These calculated values have been blurred a little, so none is exact

Calculations on a vacant O site in the first coordination shell of Sr occupying one Hf site in monoclinic HfO2 with approximate HSE06 (remark: the host may rearrange around Sr_Hf(0)) yield a binding energy of the neutral pair of 6.77 eV.
Calculations on a nearest-neighbor pair of silicon in place of one zirconium atom and a magnesium atom occupying a zirconium site in monoclinic ZrO2 with approximate HSE06 (remark: the host may rearrange around Mg_Zr–Si_Zr(0)) yield a ε(0/-2) referenced to the valence band edge of 1.89 eV.
With approximate HSE06, we obtain for a scandium atom occupying a silicon site beside beryllium in place of one silicon atom in 4H-SiC in P63mc (remark: Be_Si–Sc_Si can rearrange into a lower defect) a binding energy for E_F pinned at mid-gap of -0.23 eV.
Calculations on an Y_Al substitution next to a H interstitial in alpha-Al2O3 in R-3c with approximate HSE06 yield a charge-neutral pair binding energy of -0.09 eV.